{"compound": "tetragonal KSrP", "space_group": "P4/nmm, #129", "method": "ML-r2SCAN+rVV10 shifted to the HSE06 gap", "589 nm absorption coefficient due to k-conserving transitions [per μm]": 0.1}
{"compound": "orthorhombic PdP", "space_group": "Pnma, #62", "method": "ML-r2SCAN meta-GGA", "calculated density [g/cm3]": 7.37}